# Properties predicted by machine learning for materials that may not exist (not simulated directly)

ML-r2SCAN+U predicts that Cu3Mn(VO4)4 [#6] has a Debye temperature (ΘD) of 451 K.
ML-r²SCAN gives CuAg4Zn5 [#194] a Debye temperature (ΘD) of 247 K.
ML-r²SCAN gives GdFeCoP2 [#119] a Debye temperature (ΘD) of 468 K.
ML-r²SCAN gives Zr3Pt4In4 [#71] a Debye temperature (ΘD) of 233 K.